Neural-network predictions for possibly hypothetical materials.

## junction between BaSnO3 and SrHfO3 on LSAT(001)
an ML model of a dielectric-dependent hybrid+SOC results
remark: this method failed a lab check
valence band offset Ev(BaSnO3) − Ev(SrHfO3): -0.3 eV

## GaIrSe3(1 0 0) slab (C2/m, No. 12), from the bulk band edges
ML-HSE06 results
valence band maximum below the vacuum level: 5.5 eV

## Mg4ScAg3Ir2Ru2O15 (R3), at 300 K
ML-r²SCAN results
lattice contribution to thermal conductivity in the isotopically pure limit: 4 W m⁻¹ K⁻¹

## omega-Hf, selenium dissolved at low concentration
ML-r²SCAN results
solution energy relative to the elemental solute: -0.4 eV

## CaMn2InSb7 (R-3m, No. 166)
ML-r²SCAN results
formation energy from the elements: -0.2 eV atom⁻¹

## Magnéli phase V7O13
ML-HSE06 results
me*: 2.8 m₀

## PtIn3Ga (C2/m, No. 12)
ML-r2SCAN+rVV10 results
formation energy from the elements: -0.3 eV atom⁻¹

## BaGaAlTe4 (P4/nbm, No. 125), Fe substitutional on Ga, in the growth that favours it most
ML-r2SCAN+rVV10 with HSE06 band edges results
remark: further charges may be stable
defect formation energy E^f for a mid-gap Fermi level: 0.4 eV

## a-Mg0.39Al0.31Sn0.3O1.45
ML-r²SCAN results
remark: a learned potential made the glass
zero-frequency dielectric constant: 11

## amorphous As31Ga6Te63
ML-r2SCAN with HSE06's shift results
remark: a learned potential made the glass; this method failed a lab check
estimated Tauc bandgap Eg: 0.7 eV

## a-Si0.54Sr0.27Mg0.19O1.54
ML-r²SCAN results
remark: a learned potential made the glass
energy of formation per atom: -3.1 eV atom⁻¹

## NaVO2F2 (P2_1, No. 4), H interstitial
ML-r2SCAN with HSE06 band edges results
remark: further charges may be stable
(0/+1) thermodynamic transition level above the valence band edge: 2.7 eV